crystal  space group  case  method  remark  result
Pt3In gate on amorphous HfO2  -  -  ML-r²SCAN  a learned potential made the glass; this method failed a lab check  effective metal work function 4.72 eV
P63/mmc Re(0001) on R-3m RbTmO2(10-11), fit 2  -  -  ML-r²SCAN+rVV10  this method failed a lab check  ideal work of separation 0.82 J/m²
Au21Pd3Al7Mg3Nd  No. 156  -  ML-r²SCAN  -  bulk resistivity at room temperature 21.0 μΩ-cm
Ni11Pb8  Pnma  (001) surface  ML-r²SCAN  -  E_surf 0.53 J/m²
Al(100) [Fm-3m] contact on RuSe2(100) [Pa-3]  -  -  ML-r²SCAN+rVV10 with HSE06 band edges  this method failed a lab check  electron injection barrier -0.18 eV
In4Cu2La3  No. 12  -  ML-r²SCAN  -  bulk modulus B_0 60 GPa
Ba3Si2Se2  P21/m  -  ML-r²SCAN  without LO-TO splitting  highest optical phonon frequency at Γ 431 cm^-1
GeO2–Ta2O5 glass (67.5 mol% GeO2, 32.5 mol% Ta2O5)  -  -  ML-r²SCAN  a learned potential made the glass  static relative permittivity 11.3